Surrogate-model predictions

LuPd (100) [Pm-3m]/TiGe₂ (010) [Fddd] / ML-estimated r2SCAN+rVV10 / work of separation 2.6 J/m²
Ag₂SeO₄ (011) [Fddd]/SrF₂ (110) [Fm-3m] / ML-estimated r2SCAN+rVV10 / work of separation 0.8 J/m²
Fm-3m Pb(111) on I4/mmm WSi2(101) / ML-estimated r2SCAN+rVV10 / work of separation 1.6 J/m²
Sn(100) on YOF(0001) (rhombohedral oxyfluoride structure) / ML-estimated r2SCAN+rVV10 (remark: this method failed a lab check: a work of adhesion's change between two substrates) / work of separation 0.3 J/m²
ZrPtGe (001) [Pnma]/W₂B (001) [I4/mcm] / ML-estimated r2SCAN+rVV10 / work of separation 4.4 J/m²
YPO₄ (100) [I4₁/amd]/CaSO₄ (001) [Cmcm] / ML-estimated r2SCAN+rVV10 / work of separation 0.6 J/m²
Ca₃SiO (100) [Pnma]/CaO₂H₂ (0001) [P-3m1] / ML-estimated r2SCAN+rVV10 / work of separation 0.8 J/m²
Pd (111) deposited on BiOCl (001) / ML-estimated r2SCAN+rVV10 (remark: this method failed a lab check: a work of adhesion's change between two substrates) / work of separation 0.6 J/m²
ScPt₃ (111) [Pm-3m]/ScSb (100) [Fm-3m] / ML-estimated r2SCAN+rVV10 / work of separation 2.4 J/m²
Nb₄O₅ (101) [P4₂/nmc]/TcP₃ (100) [Pnma] / ML-estimated r2SCAN+rVV10 (remark: this method failed a lab check: work of separation) / work of separation 1.6 J/m²
Fm-3m Cu(110) on Pm-3n W(100) / ML-estimated r2SCAN+rVV10 / work of separation 4.5 J/m²
Pm-3m LaZn(111) on Fm-3m ZrB12(111) / ML-estimated r2SCAN+rVV10 / work of separation 4.1 J/m²
Fm-3m Cs2ZrCl6(100) on Pnma P2O5(100) / ML-estimated r2SCAN+rVV10 / work of separation 0.2 J/m²
R-3 MgTiO3(01-12) on P2/c GdTaO4(001) / ML-estimated r2SCAN+rVV10 / work of separation 2.5 J/m²
Pd (111) [Fm-3m]/Sr₂PdO₃ (001) [Immm] / ML-estimated r2SCAN+rVV10 (remark: this method failed a lab check: work of separation) / work of separation 1 J/m²
CaMoO₄ (001) [I4₁/a]/ZnP₂ (001) [P4₃2₁2] / ML-estimated r2SCAN+rVV10 / work of separation 0.7 J/m²
Ga (010) deposited on quartz-type GeO₂ (0001) / ML-estimated r2SCAN+rVV10 (remark: this method failed a lab check: a work of adhesion's change between two substrates) / work of separation 0.3 J/m²
P3121 IrGe4(10-10) on Immm Ti3B4(001) / ML-estimated r2SCAN+rVV10 / work of separation 2.9 J/m²
Ni₃Si (100) [Pm-3m]/K₂SnCl₆ (110) [Fm-3m] / ML-estimated r2SCAN+rVV10 (remark: this method failed a lab check: work of separation) / work of separation 1.3 J/m²
I4/mmm Pt2Si(101) on F-43m BeTe(111)A / ML-estimated r2SCAN+rVV10 (remark: this method failed a lab check: work of separation) / work of separation 1.6 J/m²
NdSb (100) [Fm-3m]/Pt (100) [Fm-3m] / ML-estimated r2SCAN+rVV10 / work of separation 3.1 J/m²
Nb (110) [Im-3m]/NiMnSb (100) [F-43m] / ML-estimated r2SCAN+rVV10 / work of separation 3.7 J/m²
BaMoO₃ (100) [Pm-3m]/Pr₂O₂S (01-11) [P-3m1] / ML-estimated r2SCAN+rVV10 (remark: this method failed a lab check: work of separation) / work of separation 1.6 J/m²
MgAu (110) [Pm-3m]/BaS (100) [Fm-3m] / ML-estimated r2SCAN+rVV10 (remark: this method failed a lab check: work of separation) / work of separation 0.7 J/m²